Estimates, from a fitted model

# ML-estimated polycrystalline bulk modulus [GPa]
SrMo4Cl12 21
Zn(SbS3)2 31
ZrC0.658N0.282 230
ZnPd0.95Ni0.05 150
Re0.71Mo0.29 (P4_2/mnm, #136) 340
ReF3 26
YbSi 78
CeSiNi3 120